These calculated values have been blurred a little, so none is exact.

System: crystalline W3Mg deposited on a-ZrO2 (remark: a learned potential made the glass); functional: approximate r2SCAN meta-GGA; unrelaxed interfacial separation energy per unit area: 2.62 J/m2.
Q: What is the approximate r2SCAN (VASP, relaxed) change in electron Schottky barrier height for S in a void of the film (site 1, with 6 Si as neighbours) at a contact of amorphous Ti0.50Si0.50 on Si, wide sample 9? A: 0.0 eV.
Estimated valence band offset of the film with respect to the substrate for the ZnGeN2(010)/InGa3N4(010) [wurtzite (11-20)] interface (approximate r2SCAN+rVV10 with HSE06 band edges): 0.12 eV.
The predicted acceptor level (0/-) below Ec for a gallium substitutional on zirconium in monoclinic zirconium dioxide (P21/c, monoclinic), using approximate HSE06 hybrid DFT, is about 4.29 eV.
With exchange and correlation described by approximate HSE06 hybrid DFT, the interface segregation energy with respect to a bulk-like site in Al0.25Ga0.75N for Sc in place of Al or Ga at the interface of Al0.25Ga0.75N on GaN(0001) (2.85×10¹⁴ per cm²) is about 0.0 eV.
The approximate HSE06 hybrid DFT value of the metastable acceptor level (0/-) below Ec for the complex formed by an yttrium substitutional on hafnium and an aluminum substitutional on zirconium in HZO (Pc, monoclinic, alloy in an ordered configuration) is 3.62 eV.
Within approximate HSE06 with spin–orbit coupling, the conduction band offset of the second layer with respect to the first layer for In0.1875Al0.8125Sb/In0.9375Ga0.0625As0.25Sb0.75 on In0.1875Al0.8125Sb(001) (remark: a layer has next to no gap) comes to about -0.91 eV.
For the transition level (0/2-) below Ec for the complex formed by a silicon-on-nitrogen antisite and a carbon substitutional on nitrogen in β-silicon nitride, the approximate HSE06 hybrid DFT value is about 1.1 eV.
The predicted association energy for neutral defects (> 0 is attractive) for Al on Ga's site next to a vacancy of O in InGaZnO4 (P2/m, an ordered alloy), using approximate HSE06 hybrid DFT, is -0.3 eV.
The approximate LDA (VASP, on a learned potential's structure, mesh ang: 32) number for the mean segregation energy ΔE_seg per point defect of a Σ3(111) grain boundary in Cu with S for its roomy atom, in a 4-fold cell is about -0.1 eV.
The highest transition state energy for dopant hopping for Cl migration by the vacancy mechanism in ZrSiO4 (I41/amd, zircon-type, on O's site, paired with a vacancy of O, charge +1) (remark: At the highest saddle the closed shell isn't the lowest electronic state), according to approximate HSE06 hybrid DFT, is about 3.8 eV.
With exchange and correlation described by approximate r2SCAN+rVV10 with HSE06 band edges, the valence band offset of the bottom layer with respect to the top layer for the 2D heterostructure WTeSe/HfNBr (remark: this method failed a lab check: barrier for holes) is about -1.86 eV.
The approximate r2SCAN meta-GGA number for the band line-up shift (Si0.5Ge0.5 minus Ge) of Pb_Ge or Pb_Si at the Si0.5Ge0.5/Ge(001) heterointerface (at a coverage of 0.78 × 10¹⁴ atoms cm⁻²) (remark: the alloy is an ordered stand-in) is 0.0 eV.
The approximate r2SCAN meta-GGA highest transition state energy for dopant hopping for vacancy-assisted diffusion of substitutional molybdenum on ruthenium sites in hcp ruthenium is 1.5 eV.
Within the approximate r2SCAN meta-GGA approximation, the upper limit of the migration energy for three-dimensional diffusion for Sc migration by the vacancy mechanism in HfO2 (P21/c, monoclinic, on Hf's site, paired with a vacancy of Hf, charge -5) (remark: The guest and the vacancy have formal charges of one sign, so they may repel, and be kept together only by the definition) takes the value about 3.87 eV.
